# A fitted model's guesses

Rh₃CuAs [P2₁/m, monoclinic] by ML-r²SCAN => estimated VBM–CBM gap 0.0 eV
ZrSi₂O₆(213̄1) slab [P3̄1m, trigonal] by ML-r²SCAN => surface energy per unit area 1.5 J m⁻²
Mg₂Pt₃(1 0 1) slab [I4/mmm, tetragonal] by ML-r²SCAN => vacuum work function 4.3 eV
CuAuF5 [P-1] by ML-r²SCAN => static relative permittivity 5.4
Bi in Cu at 750 K by ML-r²SCAN => Gibbs free energy of grain boundary segregation -1.0 eV
BiPt₂ [Pa3̄, cubic] by ML-r²SCAN+rVV10 => formation energy -0.1 eV atom⁻¹
Al₃Sc(111) bonded to polar orthorhombic hafnia-type HfO₂(110) by ML-r²SCAN+rVV10 (remark: this method failed a lab check) => ideal work of separation 1.6 J m⁻²
NaV6Fe3Ag2O21 [P21/c] by ML-r²SCAN+U => formation energy -2.0 eV atom⁻¹
melt-quenched amorphous (MgO)₀.₅(SiO₂)₀.₃₆₄(Ta₂O₅)₀.₁₃₆ by ML-r²SCAN (remark: a learned potential made the glass) => energy of formation per atom -2.9 eV atom⁻¹
Rb₃Na₂CsF₆ [C2/m, monoclinic] by ML-r²SCAN => hole effective mass 7 mₑ
RbK4CuAs2 [P63/mmc], at 300 K by ML-r²SCAN => lattice thermal conductivity without isotope scattering 0.8 W/m-K
Ba₆Hf₅TiO₁₈ [C2/m, monoclinic] by ML-r²SCAN => formation energy -3.6 eV atom⁻¹
Ba₂NiF₆(011̄2) slab [P3̄m1, trigonal] by ML-r²SCAN => surface energy per unit area 0.5 J m⁻²
Al₅Cd₃SnGe₂As₁₁ [P1, triclinic] by ML-r²SCAN+rVV10 => hole effective mass 0.4 mₑ
YScO₃–BaHf₀.₅Sn₀.₅O₃ heterointerface, strained to NdScO₃ (001) by an ML model of a dielectric-dependent hybrid + spin-orbit coupling (remark: this method failed a lab check) => band offset CBM(BaHf₀.₅Sn₀.₅O₃) − CBM(YScO₃) -0.2 eV
Ti₁₆Sn₃TeO₄₀ [P1, triclinic] by ML-r²SCAN+U => compression modulus 172 GPa